Surrogate-model predictions

Task: estimate the surrogate r²SCAN+rVV10 result for Fm-3m VN(100) on Pm-3m PdCu3(100).
Answer: work of interfacial separation 1.96 J/m²

Task: estimate the surrogate r²SCAN+rVV10 result for a β′-TaRu(101)/rhombohedral RbNdO2(10-14) stack (remark: this method failed a lab check: work of separation).
Answer: work of interfacial separation 1.24 J/m²